Estimates, from a fitted model

Each compound, then its ML-estimated fundamental band gap [eV]
Te2Pd3Se7Br10 = 1.6
Cu0.94Li0.06CSNI0.04 = 3.7
CdHBr = 3.8
NaSc2Zn4P5 = 1.0
PBi(SeO4)2 = 3.8
Ca6Nb5Fe3O23 = 2.2
cubic CsFeC3N3 (space group #225) = 3.6
Cd0.99Mn0.01O = 2.4